A fitted model's guesses for possibly hypothetical materials:

Calculations on the (1-11) surface of MnTi2F12 (P-1) (from the bulk band edges) with ML-DFT-HSE06 yield an ionization potential of 11.81 eV.

Calculations on TlEu(CO3)2 (C2/c) with ML-DFT-HSE06 yield an estimated bandgap of 1.95 eV.

Calculations on SmPt2Zn3 (P6/mmm) with ML-DFT-r2SCAN (remark: 4f levels left out) yield an estimated bandgap of 0.00 eV.

Calculations on Ba2LaUS6 (P21/c) (300 K) with ML-DFT-r2SCAN yield a phonon thermal conductivity of the isotopically pure crystal of 1.18 W m⁻¹ K⁻¹.

With ML-r²SCAN+rVV10, we obtain for amorphous Ag39Si61 (remark: a learned potential made the glass) a dens. of 5.78 g cm⁻³.

Calculations on Ce2H4Se (R-3m) with ML-DFT-r2SCAN yield a hole effective mass of 9.4 m_0.

With ML-r²SCAN+rVV10 with HSE06 band edges, we obtain for Sn(100) on top of LaScO3(010) (orthorhombic perovskite type) a Schottky barrier Φn of 2.76 eV.

With ML-r²SCAN+rVV10, we obtain for KAlH2Br8 (P-1) an electron band mass of 2.59 m_0.

With ML-r²SCAN+rVV10 with HSE06 band edges, we obtain for cubic Si(100) covered by cubic YNiBi(110), coincidence cell 2 a VBO (YNiBi relative to Si) of 0.52 eV.

With ML-DFT-r2SCAN, we obtain for Ba12Hf6Ge5IrO36 (P4/mmm) a bulk modulus of 173 GPa.

Calculations on the (103) surface plane of Ce3Cu4Sn4 (Immm) with ML-DFT-r2SCAN yield a surface formation energy of 1.00 J m⁻².

With ML-DFT-r2SCAN, we obtain for the (115) surface of La3SbAsSe (Fmmm) a workfunction of 2.91 eV.

With ML-r²SCAN, quasi-harmonic to first order, we obtain for ordered Mg0.5Zn0.5F2 (Cmmm) a mean linear thermal expansion coefficient at 300 K from r2SCAN of 11.3 ×10⁻⁶ K⁻¹.

Calculations on BaNbPdAs2 (I-4m2) with ML-DFT-r2SCAN yield a modulus of rigidity (G) of 24.7 GPa.

With ML-r²SCAN+U, we obtain for the (010) surface plane of AgFe2Ti3O12 (P-1) (from the bulk band edges) an ionization potential of 6.85 eV.

Calculations on amorphous Sb11As11Se60S18 with ML-r²SCAN with HSE06's shift (remark: a learned potential made the glass; this method failed a lab check) yield an estimated Tauc gap of 1.45 eV.

Calculations on BaSm2ZnGa12Sn2 (Cmce) with ML-DFT-r2SCAN yield a bulk modulus of 63 GPa.

Calculations on a-(Hf0.58Te0.42)O2 with ML-r²SCAN+rVV10 (remark: a learned potential made the glass) yield a formation energy of -2.61 eV per atom.

Calculations on the (001) surface plane of Sr2Pd3In5 (Ibam) with ML-DFT-r2SCAN yield a workfunction of 3.55 eV.

Calculations on C11H12Cl3N2O2TaTe (P-1) with ML-r²SCAN+rVV10 yield an electron band mass of 6.5 m_0.

With ML-r²SCAN+rVV10, we obtain for MgS2 (Pa-3) a static εr of 8.5.

Calculations on K2YTa5O15 (F-43m) with ML-DFT-r2SCAN yield an electron band mass of 1.24 m_0.

Calculations on La(001) on top of TiSi(110) (FeB type) with ML-r²SCAN+rVV10 (remark: this method failed a lab check) yield a work of interfacial separation per unit area of 2.30 J m⁻².

Calculations on SnTePb2Se6 (Pm) with ML-DFT-HSE06 yield an estimated bandgap of 0.57 eV.